Please note that all values here are machine-learned estimates of the indicated method's results, not actual calculations or measurements. Some random noise has been added.

As for the complex formed by tungsten in an interstitial position and zirconium on the germanium site in zincblende SiGe (an ordered alloy), the pairing energy (energy cost of separating the pair) for neutral defects with ML-estimated HSE06 comes out at 0.8 eV.
ML-estimated HSE06 puts the complex binding energy for neutral defects (positive means attraction) for the Pt_Mo-Ta_i associate in 2H-MoS2 (No. 194) at about 4.3 eV.
The ML-estimated r²SCAN value of the best-site segregation energy for the O interstitial at the ZrSi/Ge(001) interface (remark: an idealized interface) is -2.53 eV.
As for BaO-terminated cubic perovskite-structured BaZrO3(001) coated with Cu(111), with F at 0.40 monolayer coverage at the boundary (remark: this method failed a lab check: a work of adhesion's change between two substrates), the film-substrate work of separation (including relaxation, with the impurity remaining on the surface where it is more stable) with ML-estimated r2SCAN+rVV10 comes out at 0.77 J m-2.
Within the ML-estimated HSE06 approximation, the binding energy of the complex (neutral defects, positive means attraction) for substitutional Se neighboring substitutional Sb in diamond cubic Si (Fd-3m) takes the value 0.7 eV.
Note on the Ba–vacancy complex (Ba$_{\mathrm{Ga}}$–V$_{\mathrm{In}}$) in indium gallium zinc oxide (InGaZnO$_{4}$) (No. 10, ordered alloy phase): binding energy of the complex for neutral pair from neutral constituents (isolated defects minus complex) with ML-estimated HSE06 is 0.9 eV.
The ML-estimated r²SCAN number for the interfacial dopant segregation energy of a single Au interstitial at the interface that SiGe(001) forms with Rh2Ge (remark: an idealized interface) is about -2.01 eV.
With the ML-estimated r²SCAN functional, the relaxed work of adhesion for Ag(001) in contact with Ta-terminated CuAl2-structured Ta2B(001) across an interface containing a sheet density of 1.0e15 Cl atoms per cm² (remark: not checked against measurements) works out to 0.0 J m-2.
We report the ML-estimated r²SCAN segregation energy (dopant energy at the best interface site minus that inside the semiconductor) for the PtGe2/Ge(001) interface with the Ti interstitial (remark: an idealized interface) as -2.9 eV.
Estimated minimum segregation energy (interface minus semiconductor interior, at the most favourable site) for C on a host lattice site at the RhGe/SiGe(110) interface (remark: an idealized interface) (ML-estimated r²SCAN): about -1.02 eV.
At the ML-estimated r²SCAN level, the best-site segregation energy for W at an interstitial site located at the SiGe(001)/LaGe boundary (remark: an idealized interface) is -1.5 eV.
In the case of Si at a site normally held by Ge at an interface site in the Os/Ge(111) stack (remark: an idealized interface), the energy of segregation (dopant at the optimal interface site minus dopant in the semiconductor) from ML-estimated r²SCAN is about -0.4 eV.
Entry for the Ti_i defect at an interface site in the NbAu2/Si(111) stack (remark: an idealized interface): ML-estimated r²SCAN segregation energy (dopant energy at the best interface site minus that inside the semiconductor) = -0.9 eV.
Within ML-estimated r²SCAN, the segregation energy (minimum dopant energy over interface sites minus its energy within the semiconductor) for one vanadium atom in an interstitial position at the buried interface of LaSn3-covered Si(001) (remark: an idealized interface) comes to -1.1 eV.
Property: interstitial trapping energy (energy before capture minus energy after, neutral charge states throughout); system: an extra Mn atom between lattice sites trapped by a vacancy whose nearest neighbours include three In in Ge (germanium); ML-estimated HSE06 value: 2.4 eV.
